{"compound": "Al4Se4Si", "space_group": "I-4, #82", "method": "ML-HSEsol", "ε(0)": 9}
{"compound": "Ag(001) coating on monazite-structured LaPO4(010)", "method": "ML-r²SCAN+rVV10 with HSE06 band edges", "n-type Schottky barrier [eV]": 3.4}
{"compound": "BaS6Sb2Sn", "space_group": "P6_3/mmc, #194", "method": "ML-r²SCAN", "high-frequency dielectric constant ε∞ (r2SCAN)": 7.5}
{"compound": "ThMgSbPd6Pt12", "space_group": "Immm", "method": "ML-r²SCAN", "heat of formation [eV/atom]": -0.4}
{"compound": "ScAl3–Si(110) interface, with interfacial Au", "method": "ML-r²SCAN with HSE06 band edges", "remark": "this method failed a lab check", "n-type Schottky barrier [eV]": 0.5}
{"compound": "YB2–InGaAs2(001) interface", "method": "ML-r²SCAN", "interface energy E_int [J/m²]": 0.1}
{"compound": "AgTi", "space_group": "Pnma, #62", "system": "Ag vacancy migration, path: the easiest", "method": "ML-r²SCAN on a learned potential's paths", "migration energy ΔEm [eV]": 0.4}
{"compound": "Be3IrW4(01-12) surface", "space_group": "R-3m, #166", "method": "ML-r²SCAN", "E_vac − EF [eV]": 4.6}
{"compound": "LiCrHfS4", "space_group": "Imma", "system": "(011) surface", "method": "ML-r²SCAN", "γ_surf [J/m²]": 0.7}
{"compound": "K2Ni5O10", "space_group": "C2/m", "method": "ML-r²SCAN+U", "heat of formation [eV/atom]": -1.1}
{"compound": "amorphous Zr–Ti–B (89 at.% Zr, 4 at.% Ti and 7 at.% B)", "method": "ML-r²SCAN", "remark": "a learned potential made the glass", "energy of formation [eV/atom]": 0.1}
{"compound": "amorphous GeAlMgSnOx (Ge:Al:Mg:Sn = 35:25:22:18)", "method": "ML-r²SCAN+rVV10", "remark": "a learned potential made the glass", "energy of formation [eV/atom]": -2.3}
{"compound": "amorphous Si-Zr-B-O-N (cation ratio Si:Zr:B = 80:13:7, N/(N+O) = 0.6)", "method": "ML-r²SCAN with HSE06's shift", "remark": "a learned potential made the glass; this method failed a lab check", "estimated optical gap E_opt from Tauc extrapolation [eV]": 3.7}
{"compound": "Bi3Cl2KO4", "space_group": "Cmcm, #63", "method": "ML-r²SCAN", "high-frequency dielectric constant ε∞ (r2SCAN)": 4.4}
{"compound": "RuAl(110) on MoSi2(001) (molybdenum disilicide structure)", "method": "ML-r²SCAN+rVV10", "remark": "this method failed a lab check", "work of separation [J/m²]": 4.2}
{"compound": "Cl4Gd2S", "space_group": "C2/c, #15", "system": "interchange of one Cl atom and one S atom, charge: 0", "method": "ML-r²SCAN", "formation energy of a close antisite pair [eV]": 0.7}
{"compound": "CsNaRbBr3", "space_group": "P21/m", "method": "ML-r²SCAN+rVV10", "heat of formation [eV/atom]": -1.9}
{"compound": "crystalline Ti3BiN4 on top of a-ZrO2", "method": "ML-r²SCAN", "remark": "a learned potential made the glass", "work of adhesion Wad for rigid separation [J/m²]": 1.7}
{"compound": "Ba3RhSe5", "space_group": "P2_1, #4", "method": "ML-r²SCAN", "bulk modulus K [GPa]": 36}
{"compound": "La6Sn3O2", "space_group": "C2/m", "method": "ML-PBEsol", "estimated band-gap energy [eV]": 0.0}
{"compound": "Au5Ga3La2", "space_group": "Ibam, #72", "method": "ML-r²SCAN", "ħω_p [eV]": 3.4}
{"compound": "amorphous Ge–As–Te–Se (22 at.% Ge, 32 at.% As, 15 at.% Te and 31 at.% Se)", "method": "ML-r²SCAN+D3", "remark": "a learned potential made the glass", "estimated energy gap excluding band tails [eV]": 1.3}
{"compound": "AgBi2GeI9La2", "space_group": "P-3m1, #164", "method": "ML-r²SCAN+rVV10", "effective mass of holes [m_0]": 1.4}
{"compound": "SrZn4O5", "space_group": "I-4m2", "system": "Sr vacancy", "method": "ML-HSE06", "remark": "further charges may be stable", "ε(0/-) − Ev [eV]": 0.8}
{"compound": "Pd(001) on HfSiO4(101) (zircon structure)", "method": "ML-r²SCAN+rVV10 with HSE06 band edges", "n-type Schottky barrier [eV]": 4.3}
{"compound": "cubic MgMoO6Sr2(100) surface", "system": "from the bulk band edges", "method": "ML-r²SCAN", "valence band maximum below the vacuum level [eV]": 4.9}
{"compound": "amorphous Ta85La15 oxide", "method": "ML-r²SCAN+rVV10", "remark": "a learned potential made the glass", "ρ [g/cm³]": 7.4}
{"compound": "amorphous TiPGeOx (Ti:P:Ge = 58:39:3)", "method": "ML-r²SCAN+rVV10", "remark": "a learned potential made the glass", "energy of formation [eV/atom]": -2.9}
{"compound": "1L-WS2/Sb(01-12)", "method": "ML-r²SCAN+rVV10 with HSE06 band edges", "remark": "this method failed a lab check", "n-type Schottky barrier [eV]": 0.5}
{"compound": "NaLi3MoO5", "space_group": "P-1", "system": "(01-1) surface", "method": "ML-r²SCAN", "γ_surf [J/m²]": 0.5}
{"compound": "CuYPbS4", "space_group": "I-4", "system": "Pb and Y on each other's sites, charge: 0", "method": "ML-r²SCAN", "formation energy of a close antisite pair [eV]": 0.6}
{"compound": "Ba2GeLa2", "space_group": "C2/c, #15", "method": "ML-r²SCAN", "ħω_p [eV]": 1.3}